Machine-learning estimates for possibly hypothetical materials:

[ML-r2SCAN, quasi-harmonic to first order] MgSb (Pm-3m): mean linear thermal expansion coefficient at 300 K from r2SCAN = 23.1 ppm/K
[ML-r2SCAN+rVV10, quasi-harmonic to first order] Ca2SiS4 (Pbam): mean linear thermal expansion coefficient at 300 K from r2SCAN = 14.3 ppm/K
[ML-r2SCAN, quasi-harmonic to first order] Y2AuFe16 (R3m): mean linear thermal expansion coefficient at 300 K from r2SCAN = 11.5 ppm/K
[ML-r²SCAN] Rh2Ga5 (Amm2): mean linear CTE at 300 K = 12.4 ppm/K
[ML-r2SCAN, quasi-harmonic to first order] Rb12CrAg3O6 (P-62m): mean linear thermal expansion coefficient at 300 K from r2SCAN = 26.6 ppm/K
[ML-r2SCAN+rVV10, quasi-harmonic to first order] HgGa2SiAs4 (I-42m): mean linear thermal expansion coefficient at 300 K from r2SCAN = 6.5 ppm/K
[ML-r2SCAN, quasi-harmonic to first order] Ti2Ga3GeSb3O18 (P2_1/c): mean linear thermal expansion coefficient at 300 K from r2SCAN = 5.1 ppm/K
[ML-r²SCAN] Ra5N3 (C2/m): mean linear CTE at 300 K = 18.6 ppm/K